Surrogate-model predictions

monoclinic zirconium oxide (P2_1/c, #14), manganese diffusing interstitially, net charge 0 | surrogate r2SCAN | migration barrier: 2.35 eV
θ-aluminium oxide (C2/m, #12), copper diffusing interstitially, net charge 0 | ML-r2SCAN | migration barrier: 0.13 eV